Learned estimates of DFT results for known or invented materials (not calculations)

Formula; Functional; Remark; Estimated Tauc bandgap Eg [eV]
amorphous Ta64Hf19Ti17 oxide; ML-r2SCAN with HSE06's shift; "a learned potential made the glass; this method failed a lab check"; 4.46